Machine-learning estimates, not calculations

CaF2 (space group Fm-3m), Mg on the Ca site next to a Cu_i interstitial by ML-predicted HSE06 => binding energy (positive if they attract) (Mg_Ca(0) + Cu_i(+2) → Mg_Ca–Cu_i(+2)) 0.52 eV
monoclinic ZrO2, In on Zr's site next to N on O's site by ML-estimated HSE06 => binding energy when E_F lies at mid-gap -0.17 eV
bulk hexagonal BN, nearest-neighbour configuration of the B_i defect and the Li_B substitutional defect by ML-predicted HSE06 => neutral binding energy 6.56 eV
Si, substitutional gallium dopant next to vanadium in an interstitial position by surrogate HSE06 hybrid DFT => E_bind (Ga_{Si}[1-] + vanadium_{i}[1+] ⇌ (Ga_{Si}-vanadium_{i})[0], energy released on pairing) 0.66 eV
molybdenite (MoS2) (space group P63/mmc), In occupying one Mo site with a single F atom replacing S as its nearest neighbour by ML-predicted HSE06 => binding energy at E_F = the valence band's top 1.2 eV
diamond, one Na atom in an interstitial position and the H_i defect on neighbouring sites by surrogate HSE06 => binding energy for E_F pinned at the conduction band's bottom 2.14 eV
rutile SnO2, nearest-neighbor pair of Nb in place of one Sn atom and Ge at a Sn site by estimated HSE06 => binding energy when E_F lies at the conduction band's bottom 0.08 eV
wurtzite AlN, Cd on Al's site next to W on Al's site by ML-HSE06 => binding energy (positive if they attract) (Fermi level at mid-gap) 0.82 eV
theta-Al2O3 (space group C2/m), Ca occupying one Al site and the Cl interstitial on neighbouring sites by ML-HSE06 => binding energy (positive if they attract) (between neutral defects) 2.62 eV
hexagonal La2O3, V_La-Co_i complex by ML-predicted HSE06 => binding energy of the pair in charge state 0 3.19 eV
rutile TiO2 (space group P42/mnm), substitutional As on the Ti site directly beside Be on the Ti sublattice by ML-HSE06 => complex binding energy for total charge -3 0.13 eV
zinc-blende BAs, Ni interstitial as a nearest neighbour of an empty As lattice site by surrogate HSE06 => association energy for v_As(0) + Ni_i(0) → v_As–Ni_i(0) 1.51 eV
tetragonal SrTiO3, complex of Fe on the Ti site and interstitial Cl by ML-HSE06 => equilibrium binding energy at the host's own trapped hole's level 0.26 eV
alpha-GaN, nearest-neighbour pair of an interstitial Be atom and the Ga_i defect by estimated HSE06 => binding energy (positive if they attract) (Be_i(+2) + Ga_i(+3) → Be_i–Ga_i(+5)) -2.05 eV
wurtzite ZnO, complex of a zinc atom at an interstitial site and a zinc atom at an interstitial site by ML-HSE06 => fixed-charge binding energy (q = +2) -0.53 eV
cubic Sc2O3 (space group Ia-3), complex of Si in place of one Sc atom and a Co atom at an interstitial site by surrogate HSE06 => complex binding energy for total charge +4 0.12 eV